In place of calculations or measurements, all entries below give a machine-learned model's estimate of what the named method would yield. Some random noise has been added.

Evaluating the film-substrate work of separation (including relaxation, with the impurity remaining on the surface where it is more stable) for the interface between Au(111) and wolframite-type MgWO4(010) containing 1.1e15 C atoms per square centimetre (remark: not checked against measurements) with ML-estimated r2SCAN gives 0.0 J/m².
Going by ML-estimated r2SCAN+rVV10, the relaxed film-substrate work of separation for the Au(111)/Mo-ended rhombohedral MoB2-type MoB2(0001) interface after the addition of 3.6 atoms of Cl per square nanometre (remark: this method has passed no lab check, and failed one on pairs that react) should be 1.5 J/m2.
Going by ML-estimated r2SCAN, the film-substrate work of separation (including relaxation, with the impurity remaining on the surface where it is more stable) for Ag(111) on MnP-type NiGe(111) with Cl at a coverage of 1/3 ML where the two meet (remark: not checked against measurements) should be about 0.1 J/m2.
If ML-estimated r2SCAN is used for the Sb(0001)/MnP-type NiSi(111) stack with an amount of H equivalent to 1.43 ML between the layers (remark: not checked against measurements), the resulting work of separation is 0.1 J/m2.
Note on Cu(111) on Sr-ended SrMoO3(001) (cubic perovskite structure) with a sheet density of 1.3e15 C atoms per cm² trapped beneath the film (remark: this method has passed no lab check, and failed one on pairs that react): interfacial work of separation (both surfaces relaxed, impurity retained by the one that binds it more strongly) with ML-estimated r2SCAN+rVV10 is 1.5 J/m2.
We report the ML-estimated r2SCAN relaxed work of adhesion for a layer of CoAl(110) on a substrate of MoB2(01-12) (rhombohedral MoB2 structure) with O impurities at 9.3e14 cm⁻² sandwiched between them (remark: not checked against measurements) as about 1.2 J/m².
Going by ML-estimated r2SCAN, the work of adhesion (energy per area to part the interface into relaxed surfaces, leaving the impurity where the energy is lower) for TiO2(110) (rutile structure) covered first with 2.6 atoms/nm² of Mg and then with Pt(111) (remark: not checked against measurements) should be about 1.4 J/m².
Method: ML-estimated r2SCAN; property: relaxed work of adhesion; structure: the Nb(110)-on-lithium niobate-type LiTaO3(10-10) interface carrying 5.0 Al atoms per square nanometre (remark: not checked against measurements); value: about 1.30 J/m2.
Note that the ML-estimated r2SCAN film-substrate work of separation (including relaxation, with the impurity remaining on the surface where it is more stable) for Hf-ended orthorhombic perovskite-type SrHfO3(101) coated with RuAl(110), with 12.8 atoms of N per square nanometre at the boundary (remark: not checked against measurements) is 0.4 J/m².
Here the relaxed film-substrate work of separation for Zr-ended CaZrO3(010) (orthorhombic perovskite structure) coated with Ru(0001), with P at a coverage of 1/4 ML at the boundary (remark: not checked against measurements) is given by ML-estimated r2SCAN as about 0.48 J/m².
If ML-estimated r2SCAN+rVV10 is used for Sn(100)/CoSi2(111) (fluorite structure) with F at 2.5 atoms per nm² between film and substrate (remark: this method has passed no lab check, and failed one on pairs that react), the resulting relaxed interfacial work of separation is about 1.4 J/m2.
Within ML-estimated r2SCAN, the relaxed work of separation for the Zn(0001)/C-ended WC(0001) (tungsten carbide structure) interface after the addition of Cr at a dose of 1.4e15 cm^-2 (remark: not checked against measurements) comes to about 3.0 J/m².
For an interface holding O impurities at 1.0e15 cm⁻² between Rh(001) and Ti2N(111) (anti-rutile structure) (remark: this method has passed no lab check, and failed one on pairs that react), the ML-estimated r2SCAN+rVV10 work of separation is 1.3 J/m2.
